ML estimates for known or invented materials (not simulated directly).

With ML-HSE06 hybrid DFT, we obtain for a Mg-on-Ca substitution in CaH$_{2}$P$_{2}$O$_{7}$ (calcium acid pyrophosphate) (C2/c) (remark: further charges may be stable) a transition level above valence band (0/-1) of 6.55 eV.
With ML-r2SCAN meta-GGA, we obtain for Zr2CrCoIr2Ga2 (P-4m2) a shear modulus of 68 GPa.
Calculations on I-4 Ni3P(110) on P6322 BaAl2O4(0001) with ML-r2SCAN+rVV10 with HSE06 band edges (remark: this method failed a lab check) yield an electron barrier of 2.19 eV.
Calculations on N on O's site in Li2CdAs4O12 (R-3) with ML-r2SCAN with HSE06 band edges (remark: further charges may be stable) yield a transition level above valence band (0/-1) of 2.59 eV.
With ML-HSE06 with spin–orbit coupling, we obtain for a Zn$_{x}$Cd$_{1-x}$Se (x = 0.875)/Zn$_{0.75}$Mg$_{0.25}$S$_{0.375}$Se$_{0.625}$ heterostructure on GaAs$_{0.6875}$P$_{0.3125}$(001) (remark: this method failed a lab check) a hole barrier from the first layer into the second of 0.46 eV.
Calculations on amorphous Ga$_{79}$Si$_{21}$ alloy with ML-HSE06 hybrid DFT (remark: a learned potential made the glass) yield an estimated gap without tail states of 2.01 eV.
Calculations on the (110) Ca$_{8}$CrRh$_{7}$F$_{40}$ surface (P$\bar{1}$) with ML-r2SCAN meta-GGA yield a surface energy of 0.63 J/m2.
With ML-HSE06 hybrid DFT, we obtain for TlMgTiNbO$_{6}$ (R3m) an estimated band gap of 3.07 eV.
With ML-r2SCAN meta-GGA, we obtain for BaCuAuSn$_{2}$ (I$\bar{4}$m2) an estimated band gap of 0.00 eV.
With ML-r2SCAN meta-GGA, we obtain for the (001) surface of Pt3PbSn5 (C2/c) a surface energy of 0.66 J/m2.
Calculations on a Sn-on-As substitution in GaAs (gallium arsenide) (F$\bar{4}$3m) with ML-r2SCAN with HSE06 band edges (remark: further charges may be stable) yield a transition level above valence band (0/-1) of 0.24 eV.
Calculations on lanthanum bismuthide (100) on a PrMg$_{2}$(100) substrate with ML-r2SCAN+rVV10 (remark: this method failed a lab check) yield a work of separation of 1.23 J/m².
Calculations on a LuMg(110)/lead tetrafluoride (001) Schottky contact with ML-r2SCAN+rVV10 with HSE06 band edges (remark: this method failed a lab check) yield an electron barrier of -0.03 eV.
Calculations on HfMo$_{17}$S$_{36}$ (P$\bar{6}$m2) with ML-r2SCAN+rVV10 yield a bulk modulus of 56 GPa.
With ML-r2SCAN+rVV10, we obtain for scandium trialuminide (111)/TiO2-ended strontium titanate (001) (remark: this method failed a lab check) a work of separation of 1.53 J/m².
Calculations on Tb3NS3 (Pnma) with ML-r2SCAN meta-GGA yield a mean lattice thermal conductivity with one isotope of each element at 300 K by the Boltzmann equation in r2SCAN of 2.65 W/(m K).
With an ML model of a learned potential, we obtain for amorphous 41SrO-35TiO$_{2}$-24SiO$_{2}$ (mol%) a density of 3.92 g/cm³.
With ML-r2SCAN+rVV10, we obtain for amorphous Ta62B20Al18 oxynitride with 32% N (remark: a learned potential made the glass) a Young's modulus of 123 GPa.
With ML-r2SCAN+U, we obtain for melilite-type Sr$_{2}$CoGe$_{2}$O$_{7}$ a bulk modulus of 85 GPa.
With ML-r2SCAN+rVV10 with HSE06 band edges, we obtain for V(110) on Si-ended La2SiO5(010) (X1 oxyorthosilicate structure) an electron barrier of 1.66 eV.
Calculations on the (30$\bar{3}$1) Ba$_{3}$AsP$_{2}$ surface (P$\bar{6}$2m) with ML-r2SCAN meta-GGA yield a surface energy of 0.64 J/m2.
Calculations on Hf3Zr15CrRu3 (Cm) with ML-r2SCAN meta-GGA yield a bulk modulus of 107 GPa.
Calculations on Cs$_{4}$Th$_{8}$Sb$_{3}$AsP$_{8}$ (P$\bar{1}$) with ML-r2SCAN+rVV10 yield a shear modulus of 23.1 GPa.
With ML-r2SCAN meta-GGA, we obtain for a-Al$_{0.45}$Si$_{0.33}$La$_{0.22}$O$_{0.939}$N$_{0.484}$ (remark: a learned potential made the glass) a formation energy of -2.52 eV/atom.